## AgCd2AlSe4 (I-42m)
ML-r²SCAN+rVV10 and r²SCAN results
largest longitudinal d: 6.5 pC/N

## orthorhombic AgAlSeS (I212121)
ML-r²SCAN+rVV10 and r²SCAN results
largest longitudinal d: 7.8 pC/N

## tetragonal Na8N2Te (I41md)
ML-r2SCAN results
largest longitudinal d: 7.9 pC/N

## rhombohedral MnGa2TiO6 (R3)
ML-r²SCAN+U and HSE06 results
largest longitudinal d: 10.5 pC/N

## monoclinic Si22BAsO48 (C2)
ML-r²SCAN+U results
largest longitudinal d: 2.9 pC/N

## rhombohedral MnAc2TiO6 (R3)
ML-r²SCAN+U and HSE06 results
largest longitudinal d: 24.5 pC/N

## trigonal LaGeTaO6 (P312)
ML-r2SCAN results
largest longitudinal d: 2.8 pC/N

## triclinic Gd3AlCuHg3S10 (P1)
ML-r²SCAN and HSE06 results
largest longitudinal d: 14.5 pC/N

## rhombohedral CoIn2RuO6 (R3)
ML-r²SCAN+U and HSE06 results
largest longitudinal d: 7.9 pC/N

## CsMg4SbTe3 (P21)
ML-r2SCAN results
largest longitudinal d: 4.2 pC/N

## YNb3(AsO4)6 (R3)
ML-r2SCAN results
largest longitudinal d: 2.9 pC/N

## orthorhombic RbVO(TaO4) (P212121)
ML-r²SCAN+U and HSE06 results
largest longitudinal d: 2.0 pC/N

## monoclinic AlSi3C3Sb (Pm)
ML-r2SCAN results
largest longitudinal d: 1.4 pC/N

## tetragonal LiCaUF8 (I-4)
ML-r²SCAN+U and HSE06 results
largest longitudinal d: 8.4 pC/N

## In7AlP8 (F-43m)
ML-r2SCAN results
largest longitudinal d: 0.5 pC/N

## hexagonal Y2ZnAs2Se (P63mc)
ML-r²SCAN+rVV10 and r²SCAN results
largest longitudinal d: 5.3 pC/N

## orthorhombic KErTe2 (P21212)
ML-r²SCAN+rVV10 and r²SCAN results
largest longitudinal d: 0.9 pC/N

## BeGa2SiAs4 (I-4)
ML-r2SCAN results
largest longitudinal d: 1.5 pC/N

## triclinic Ba3YCr2O8 (P1)
ML-r²SCAN+U and HSE06 results
largest longitudinal d: 5.8 pC/N

## triclinic SrGa2GeS6 (P1)
ML-r2SCAN results
largest longitudinal d: 21.6 pC/N

## monoclinic Cr(IO3)2 (P21)
ML-r²SCAN and HSE06 results
largest longitudinal d: 46.9 pC/N

## monoclinic Hf2CoRhSb2 (Pm)
ML-r2SCAN results
largest longitudinal d: 2.3 pC/N

## orthorhombic Y2ZrO5 (Amm2)
ML-r2SCAN results
largest longitudinal d: 2.6 pC/N

## orthorhombic NaTmSiS4 (P212121)
ML-r²SCAN+rVV10 and r²SCAN results
largest longitudinal d: 1.9 pC/N